Surrogate-model predictions

Task: estimate the ML-estimated r²SCAN+rVV10 result for P6_3/mmc Cr2AlC(0001) covered by Pm-3m CoAl(110).
Answer: ideal work of separation 4.97 J m⁻²

Task: estimate the ML-estimated r²SCAN+rVV10 result for C2/m SrBi2O4(100) covered by P6_3/mmc Sr(0001) (remark: this method failed a lab check: work of separation).
Answer: ideal work of separation 0.49 J m⁻²

Q: What does ML-estimated r²SCAN+rVV10 give for P4/mmm CoPt(001) covered by P6/mmm YCo5(10-10)?
A: The ideal work of separation is 4.23 J m⁻².

Task: estimate the ML-estimated r²SCAN+rVV10 result for R-3m BaGeF6(01-12) covered by P2_1/c La2SiO5(10-1).
Answer: ideal work of separation 0.68 J m⁻²

Task: estimate the ML-estimated r²SCAN+rVV10 result for Nb(110) on OsB2(110) (ruthenium diboride structure) (remark: this method has passed no lab check, and failed one on pairs that react).
Answer: ideal work of separation 4.96 J m⁻²

Q: What does ML-estimated r²SCAN+rVV10 give for R-3m RbSmO2(10-11) covered by Pnma Co2Si(101) (remark: this method failed a lab check: work of separation)?
A: The ideal work of separation is 0.98 J m⁻².

Q: What does ML-estimated r²SCAN+rVV10 give for P2_1/m ZrTe3(001) covered by P4/mmm TiAl(001)?
A: The ideal work of separation is 2.83 J m⁻².

Q: What does ML-estimated r²SCAN+rVV10 give for Fd-3m NdPt2(111) covered by Im-3m Ta(100)?
A: The ideal work of separation is 3.9 J m⁻².

Q: What does ML-estimated r²SCAN+rVV10 give for P4_2/mnm TaO2(100) covered by P2_13 PtAl(100)?
A: The ideal work of separation is 1.56 J m⁻².

Task: estimate the ML-estimated r²SCAN+rVV10 result for Pm-3m NdHg(111) on Pm-3m AuZn(110).
Answer: ideal work of separation 1.98 J m⁻²

Task: estimate the ML-estimated r²SCAN+rVV10 result for Pm-3n Nb3Au(100) covered by Pm-3m NiAl(110).
Answer: ideal work of separation 3.57 J m⁻²

Task: estimate the ML-estimated r²SCAN+rVV10 result for Im-3m Nb(110) covered by Pm-3m NdCd(100).
Answer: ideal work of separation 2.88 J m⁻²

Task: estimate the ML-estimated r²SCAN+rVV10 result for P-6m2 GaSe(0001) covered by F-43m AlP(111)A.
Answer: ideal work of separation 0.4 J m⁻²

Task: estimate the ML-estimated r²SCAN+rVV10 result for Pnma SrSnO3(010) covered by F-43m CuI(100).
Answer: ideal work of separation 0.82 J m⁻²

Task: estimate the ML-estimated r²SCAN+rVV10 result for P4/nmm LaOF(100) covered by Im-3m V(110) (remark: this method failed a lab check: work of separation).
Answer: ideal work of separation 1.72 J m⁻²

Q: What does ML-estimated r²SCAN+rVV10 give for P-3m1 BaMg2P2(0001) covered by Fm-3m AcH2(110) (remark: this method failed a lab check: work of separation)?
A: The ideal work of separation is 0.97 J m⁻².

Q: What does ML-estimated r²SCAN+rVV10 give for P4/mmm CoPt(001) covered by Pm-3m NdHg(111)?
A: The ideal work of separation is 3.55 J m⁻².

Task: estimate the ML-estimated r²SCAN+rVV10 result for Pm-3m ScPt3(110) covered by Pm-3m ScAl3(110).
Answer: ideal work of separation 5.74 J m⁻²

Q: What does ML-estimated r²SCAN+rVV10 give for Cmcm HfGe2(010) on Pm-3m VRh3(110)?
A: The ideal work of separation is 4.62 J m⁻².

Task: estimate the ML-estimated r²SCAN+rVV10 result for P63/mmc V2GaC(0001) on I-42d CuAlS2(110) (remark: this method failed a lab check: work of separation).
Answer: ideal work of separation 2.7 J m⁻²

Q: What does ML-estimated r²SCAN+rVV10 give for P6_3/mmc AgCoO2(10-10) covered by Pm-3m PdCu3(110) (remark: this method failed a lab check: work of separation)?
A: The ideal work of separation is 1.68 J m⁻².

Q: What does ML-estimated r²SCAN+rVV10 give for Pm-3m HoTl(111) covered by Pm-3m TbMg(100)?
A: The ideal work of separation is 2.37 J m⁻².

Task: estimate the ML-estimated r²SCAN+rVV10 result for Pm-3m YMg(110) covered by P-42_1c Pd4S(110).
Answer: ideal work of separation 4.03 J m⁻²

Q: What does ML-estimated r²SCAN+rVV10 give for Fm-3m Au(110) covered by Cmcm HfSi2(010)?
A: The ideal work of separation is 2.96 J m⁻².